NbGa3/Ge (110) contact by ML-DFT-r2SCAN -> interface energy 1.07 J/m2
W (110)/BaSO4 (100) (baryte structure) interface by ML-r²SCAN+rVV10 (remark: this method failed a lab check) -> ideal work of separation 0.73 J/m2